{"compound": "amorphous Hf₀.₅₉Sc₀.₂₃Si₀.₁Zr₀.₀₈OxNy (N/(N+O) = 0.5)", "method": "ML-r2SCAN with HSE06's shift", "remark": "a learned potential made the glass; this method failed a lab check", "estimated optical band gap (Tauc) [eV]": 3.32}
{"compound": "amorphous Sb₁₀Se₈₁Te₉", "method": "ML-r2SCAN with HSE06's shift", "remark": "a learned potential made the glass; this method failed a lab check", "estimated optical band gap (Tauc) [eV]": 1.12}
{"compound": "amorphous Si₀.₆₃Mg₀.₃₇OxNy (N/(N+O) = 0.5)", "method": "ML-r2SCAN with HSE06's shift", "remark": "a learned potential made the glass; this method failed a lab check", "estimated optical band gap (Tauc) [eV]": 4.93}
{"compound": "amorphous Si₀.₈₁La₀.₁B₀.₀₉OxNy (N/(N+O) = 0.12)", "method": "ML-r2SCAN with HSE06's shift", "remark": "a learned potential made the glass; this method failed a lab check", "estimated optical band gap (Tauc) [eV]": 5.94}
{"compound": "amorphous Si₀.₇Mg₀.₁₉K₀.₁₁O₁.₆₄₅", "method": "ML-r2SCAN with HSE06's shift", "remark": "a learned potential made the glass; this method failed a lab check", "estimated optical band gap (Tauc) [eV]": 6.36}
{"compound": "amorphous Si75Cu20Ba5 oxynitride with 67% N", "method": "ML-r2SCAN with HSE06's shift", "remark": "a learned potential made the glass; this method failed a lab check", "estimated optical band gap (Tauc) [eV]": 3.94}
{"compound": "amorphous Al₀.₄₇Zr₀.₂₆La₀.₂₇O₁.₆₃", "method": "ML-r2SCAN with HSE06's shift", "remark": "a learned potential made the glass; this method failed a lab check", "estimated optical band gap (Tauc) [eV]": 5.56}
{"compound": "amorphous Ge₃₀Si₁₄Te₅₆", "method": "ML-r2SCAN with HSE06's shift", "remark": "a learned potential made the glass; this method failed a lab check", "estimated optical band gap (Tauc) [eV]": 0.63}
{"compound": "amorphous Si₀.₇B₀.₁₇P₀.₁₃O₁.₉₈", "method": "ML-r2SCAN with HSE06's shift", "remark": "a learned potential made the glass; this method failed a lab check", "estimated optical band gap (Tauc) [eV]": 8.01}
{"compound": "amorphous As₃₂Se₆₂Te₆", "method": "ML-r2SCAN with HSE06's shift", "remark": "a learned potential made the glass; this method failed a lab check", "estimated optical band gap (Tauc) [eV]": 1.41}
{"compound": "amorphous La₀.₇Sr₀.₃O₁.₃₅", "method": "ML-r2SCAN with HSE06's shift", "remark": "a learned potential made the glass; this method failed a lab check", "estimated optical band gap (Tauc) [eV]": 4.55}
{"compound": "amorphous Al89W11 oxide", "method": "ML-r2SCAN with HSE06's shift", "remark": "a learned potential made the glass; this method failed a lab check", "estimated optical band gap (Tauc) [eV]": 4.43}
{"compound": "amorphous Si₀.₅₁Nb₀.₃₄La₀.₁₅O₂.₀₉₅", "method": "ML-r2SCAN with HSE06's shift", "remark": "a learned potential made the glass; this method failed a lab check", "estimated optical band gap (Tauc) [eV]": 4.66}
{"compound": "amorphous Al₀.₆₅Zr₀.₃₁B₀.₀₄OxNy (N/(N+O) = 0.2)", "method": "ML-r2SCAN with HSE06's shift", "remark": "a learned potential made the glass; this method failed a lab check", "estimated optical band gap (Tauc) [eV]": 4.23}
{"compound": "amorphous As41Ge59", "method": "ML-r2SCAN with HSE06's shift", "remark": "a learned potential made the glass; this method failed a lab check", "estimated optical band gap (Tauc) [eV]": 0.53}
{"compound": "amorphous Hf72La21Zr7 oxide", "method": "ML-r2SCAN with HSE06's shift", "remark": "a learned potential made the glass; this method failed a lab check", "estimated optical band gap (Tauc) [eV]": 5.45}